A fitted model's guesses.

We ran ML-r2SCAN+rVV10 on a-Hf28.9Al11.3O29.9N29.9 (remark: a learned potential made the glass) and found that its formation energy per atom (E_form) is -2.57 eV per atom. When Ba3RaGe4Bi2 (P213) is calculated with ML-HSE06+D3, the formation energy from the elements is -0.68 eV per atom.